Machine-learning estimates for possibly hypothetical materials (not first-principles results):

AuMgRh4Sc2 (R-3m, rhombohedral) by ML-DFT-r2SCAN -> visible light transmittance of a 10 nm film 28.2 %
Be3CrTa (Cmcm, orthorhombic) by ML-DFT-r2SCAN -> visible light transmittance of a 10 nm film 19.4 %
CGeTiZr (P-3m1, trigonal) by ML-DFT-r2SCAN -> visible light transmittance of a 10 nm film 24.0 %
Zr2NbGa2 (P4/mbm) by ML-DFT-r2SCAN -> visible light transmittance of a 10 nm film 32.0 %
CoMnTa4 (P4/mcc, tetragonal) by ML-DFT-r2SCAN -> visible light transmittance of a 10 nm film 17.0 %
ordered GdSn0.25Ge0.75Pd2 (Pnma, orthorhombic) by ML-DFT-r2SCAN -> visible light transmittance of a 10 nm film 28.1 %
Hf2OS (P4/nmm, tetragonal) by ML-DFT-r2SCAN -> visible light transmittance of a 10 nm film 32.3 %
InTi2Zn (P4/mmm, tetragonal) by ML-DFT-r2SCAN -> visible light transmittance of a 10 nm film 24.8 %
N2Th (I4/mcm, tetragonal) by ML-DFT-r2SCAN -> visible light transmittance of a 10 nm film 80.2 %
Ca2PtRh2 (C2/c, monoclinic) by ML-DFT-r2SCAN -> visible light transmittance of a 10 nm film 25.6 %
TaSrMo2B4 (Amm2) by ML-DFT-r2SCAN -> visible light transmittance of a 10 nm film 26.2 %
ordered CaSc2Al1.2Ga1.8 (I-4m2, tetragonal) by ML-DFT-r2SCAN -> visible light transmittance of a 10 nm film 25.2 %
Sn6Co7 (R-3m) by ML-DFT-r2SCAN -> visible light transmittance of a 10 nm film 23.4 %
LaRu2Sb4Y (I4/mmm, tetragonal) by ML-r²SCAN+rVV10 -> visible light transmittance of a 10 nm film 28.2 %
NiPd3Pt4Y3 (R-3, rhombohedral) by ML-DFT-r2SCAN -> visible light transmittance of a 10 nm film 22.3 %
Na2N (Ama2) by ML-DFT-r2SCAN -> visible light transmittance of a 10 nm film 89 %